# ML estimates for possibly hypothetical materials

When a film of cubic SiGe(110) on rhombohedral GeTe(112̄0) is calculated with ML-r²SCAN+rVV10 (remark: this method failed a lab check), the W_sep is 1.36 J/m^2.
We ran ML-r²SCAN+rVV10 on a film of TiO₂(112) (I4₁/amd) on cubic BAs(110) (remark: this method failed a lab check) and found that its W_sep is 1.16 J/m^2.
When a film of rhombohedral Ni₃S₂(011̄2) on fcc Cu(110), lattice match 4 is calculated with ML-r²SCAN+rVV10 (remark: this method failed a lab check), the W_sep is 2.40 J/m^2.
We ran ML-r²SCAN+rVV10 on a film of trigonal BeF₂(101̄1) on hexagonal HfB₂(112̄0) (remark: this method failed a lab check) and found that its W_sep is 1.37 J/m^2.
When a film of orthorhombic PbBr₂(001) on rhombohedral Ge₄As₂Te₇(0001) is calculated with ML-r²SCAN+rVV10 (remark: this method failed a lab check), the W_sep is 0.28 J/m^2.
We ran ML-r²SCAN+rVV10 on a film of tetragonal Ni₂B(110) on β-BaCu₄S₃(010) (remark: this method failed a lab check) and found that its W_sep is 1.99 J/m^2.
When a film of cubic NaCl(100) on orthorhombic Y₃Ge₅(001) is calculated with ML-r²SCAN+rVV10 (remark: this method failed a lab check), the W_sep is 0.43 J/m^2.
When P-62m TaN(11-20) on Pm-3m AuZn(110) is calculated with ML-r²SCAN+rVV10 (remark: this method failed a lab check), the W_sep is 1.55 J/m^2.
When a film of tetragonal AlGaAs₂(100) [zincblende (110)] on trigonal MgBr₂(0001) is calculated with ML-r²SCAN+rVV10 (remark: this method failed a lab check), the W_sep is 0.18 J/m^2.
We ran ML-r²SCAN+rVV10 on a film of cubic YIr₂(110) on orthorhombic Nb₃B₄(011) (remark: this method failed a lab check) and found that its W_sep is 4.94 J/m^2.
We ran ML-r²SCAN+rVV10 on a film of cubic NbO(100) on tetragonal CdZnTe₂(100) [zincblende (110)] (remark: this method failed a lab check) and found that its W_sep is 1.66 J/m^2.
We ran ML-r²SCAN+rVV10 on a film of triclinic Ca₂V₂O₇(100) on perovskite LaLuO₃(100) (remark: this method failed a lab check) and found that its W_sep is 1.27 J/m^2.
When a film of tetragonal VNi₃(101) on hexagonal Si₃N₄(101̄0) is calculated with ML-r²SCAN+rVV10 (remark: this method failed a lab check), the W_sep is 3.78 J/m^2.
We ran ML-r²SCAN+rVV10 on a film of cubic Nb₃Pt(110) on X₁-La₂SiO₅(010) (remark: this method failed a lab check) and found that its W_sep is 1.79 J/m^2.
We ran ML-r²SCAN+rVV10 on P63/mmc Nb4AlC3(0001) on Cmce Bi2TeO6(010) (remark: this method failed a lab check) and found that its W_sep is 4.42 J/m^2.
When Pbam Pb3O4(100) on I-42d CuGaSe2(110) is calculated with ML-r²SCAN+rVV10 (remark: this method failed a lab check), the W_sep is 0.78 J/m^2.